Surrogate-model predictions (not first-principles results):

* TiNb2C3 in Immm, (001) surface: ML-r2SCAN surface energy 1.66 J/m2
* scandium digermanate in P-1: ML-r2SCAN static dielectric constant 13.5
* (221)-oriented Nb14MoZn surface in P4/mmm: ML-PBEsol work function 4.04 eV
* a-SiO2/(Lu,Mg)Ox/a-HfO2 (Lu:Mg = 75:25 in the interlayer): ML-r2SCAN (remark: a learned potential made the glass; this method failed a lab check; the HfO2 is largely crystalline) threshold shift -0.264 V
* In68Si32 metallic glass: ML-r2SCAN (remark: a learned potential made the glass) static dielectric constant 23.5
* HgCa2F6 in Immm, (103) surface: ML-r2SCAN+rVV10 ionization energy 8.02 eV
* Cs5KZn2IrF13 in P21/m: ML-r2SCAN hole mass 39 m_e
* BaGa2Nb2O9 in Fmm2: ML-r2SCAN+U hole mass 3.8 m_e
* Pb3Ni/hafnium silicate interface: ML-r2SCAN (remark: a learned potential made the glass; this method failed a lab check) effective work function 4.29 eV
* Ba impurity in Mo at T = 700 K: ML-r2SCAN free energy of segregation to grain boundaries -2.53 eV
* Ca3Ru/zirconia interface: ML-r2SCAN (remark: a learned potential made the glass) unrelaxed work of separation 3.11 J/m²
* rhombohedral alumina(11-23)/tetragonal copper indium sulfide (110) junction: ML-r2SCAN+rVV10 with HSE06 band edges valence offset (film less substrate) -2.87 eV